Estimates from a network trained on simulations for known or invented materials

Task: estimate the ML-r2SCAN+rVV10 result for BiGaTiS5 [P3].
Answer: electron effective mass 1.53 m_e